Rough figures, taken from calculations and perturbed at random.

The value we adopt for the approximate r²SCAN+rVV10 separation work of a Cu3Au(111)/polar orthorhombic hafnia-type zirconia(210) stack (remark: this method failed a lab check: a work of adhesion's change between two substrates) is about 1.0 J/m^2.
In the case of the V_O–P_Si complex in alpha-quartz SiO2 (remark: P_Si–v_O(+3) may not be converged), the association energy (isolated defects minus complex) for Fermi energy at the valence band edge from approximate HSE is -2.6 eV.
Within the approximate r²SCAN approximation, the lowest calculated energy vs. the NN pair (charge -1, separation 4.29 Å) for the S_O–Be_Ga complex in monoclinic Ga2O3 takes the value 0.3 eV.
We report the approximate r²SCAN interfacial segregation energy relative to bulk In0.5Ga0.5As for the In0.5Al0.5As/In0.5Ga0.5As(001) heterostructure with an interfacial As atom replaced by S (0.72×10¹⁴ cm⁻²) as 0.03 eV.
Q: What is the approximate HSE metastable charge-state transition level (2-/3-) under the CBM for the V_Ge–F_O complex in hexagonal GeO2 (remark: F_O–v_Ge(-3) may not be converged; F_O–v_Ge can rearrange into a lower defect)? A: 2.05 eV.
The approximate HSE data give the association energy (isolated defects minus complex) for neutral defects for the V_Hf–Sn_Hf complex in monoclinic HfO2 (remark: the host may rearrange around Sn_Hf–v_Hf(0); Sn_Hf–v_Hf can rearrange into a lower defect; the host may rearrange around v_Hf(0)) as about -0.4 eV.
The charge-state transition level (2+/+) referenced to the VBM obtained with approximate PBE0 for the Zn_Ga–Ti_Ga complex in β-Ga2O3 is about 1.0 eV.
Result for vacancy-assisted diffusion of substitutional aluminum on tin sites in tetragonal SnO2 (P4_2/mnm, rutile, q = -5) (remark: The guest and the vacancy have formal charges of one sign, so they may repel, and be kept together only by the definition), approximate r²SCAN level, highest solute-jump saddle-point energy Esp: 1.70 eV.
